These calculated values have been blurred a little, so none is exact

approximate DFT-HSE06 predicts that the Sc_Ga–C_N pair in wurtzite GaN has a (0/3+) transition level above the valence band of 0.16 eV.
approximate DFT-HSE06 predicts that the Te_Si–Te_Si pair in diamond cubic Si has a binding energy for Te_Si (q = 0) + Te_Si (q = +1) -> (Te_Si-Te_Si) (q = +1) (positive means attraction) of 0.99 eV.